| compound | symmetry | functional | result |
|---|---|---|---|
| Sr2RhPd | P2_1/m | ML-r2SCAN meta-GGA | absorption of a small sphere in water (400 to 700 nm) 17 μm²/μm³ |
| Mg2VNi3Sb3 | Cc | ML-r2SCAN + spin-orbit coupling | r2SCAN gap with the coupling 0.4 eV |
| LaSn24GeAu8 | P4mm | ML-r2SCAN meta-GGA | resistivity times mean free path 28 ×10⁻¹⁶ Ω m² |
| SnInGe | P-62m | ML-r2SCAN meta-GGA | plasmonic quality −ε1/ε2 at 633 nm 0.7 |
| Sr3In2Sn3 | Cmcm | ML-r2SCAN meta-GGA | interband ε2 (3 eV) 15 |
| La2Rh4SnSi3 | P-4m2 | ML-r2SCAN meta-GGA | hydrostatic bulk modulus 145 GPa |
| Ba3SiGe3 | Imm2 | ML-r2SCAN meta-GGA | bulk over shear modulus 1.6 |
| Ca2Mg2AlFeAs2N5 | P4/mmm | ML-r2SCAN meta-GGA | lead of parallel spins over the best other order -112 meV per magnetic atom |